1. ZnKSb (10-11) in P6$_{3}$/mmc: ML-DFT (r2SCAN) adsorption energy of Cl by r2SCAN -1.3 eV
2. PdRh (0001) in R-3m: ML-DFT (r2SCAN) adsorption energy of H2O by r2SCAN -0.4 eV
3. NaZr$_{2}$CH$_{2}$ (0001) in P-3m1: ML-BEEF-vdW, on RPBE's structures adsorption energy of H by BEEF-vdW -0.3 eV
4. Ca3Zn3In8 in Immm, (001) surface: an ML model of the study of adsorption in HSE06 (starting from r²SCAN+rVV10's structures) adsorption energy of O by HSE06 -0.8 eV
5. ordered GeTe$_{0.5}$Se$_{0.5}$ (10-14) in R-3m: ML-RPBE adsorption energy of CO by RPBE -0.1 eV
6. Sc3Ni3Al2Te in P4/nmm, (001) surface: ML-RPBE adsorption energy of H by RPBE 0.1 eV
7. Cu$_{4}$Pd$_{5}$Mo (110) in P4/mmm: ML-BEEF-vdW, on RPBE's structures adsorption energy of H by BEEF-vdW -0.4 eV
8. CdSnAs2 in I-42d, (001) surface: an ML model of the study of adsorption in HSE06+D4 (starting from r²SCAN+rVV10's structures) adsorption energy of S by HSE06+D4 -0.3 eV
9. U$_{3}$YTeN$_{3}$ (001) in I4/mmm: ML-DFT (r2SCAN) adsorption energy of H by r2SCAN 0.0 eV
10. AlAg$_{8}$ (301) in I4/mmm: ML-RPBE adsorption energy of H by RPBE 0.2 eV
11. Co$_{6}$NbMg (111) in Fm-3m: ML-RPBE adsorption energy of OH by RPBE -0.9 eV
12. RhCu$_{11}$P$_{4}$ (100) in P1: ML-RPBE adsorption energy of OH by RPBE 0.1 eV
13. Pt3IrTe8 in C2/m, (101) surface: an ML model of the study of adsorption in HSE06+D4 (starting from r²SCAN+rVV10's structures) adsorption energy of O by HSE06+D4 1.7 eV
14. ZnPdIrMg (100) in F-43m: ML-RPBE adsorption energy of N by RPBE 0.0 eV
15. Ga$_{7}$Mn$_{9}$Y$_{5}$Ca (010) in Pmc2$_{1}$: ML-DFT (r2SCAN) adsorption energy of CO by r2SCAN -2.3 eV
16. Ba$_{4}$Hf$_{9}$O$_{2}$ (20-21) in P-31m: ML-BEEF-vdW, on RPBE's structures adsorption energy of H by BEEF-vdW -0.8 eV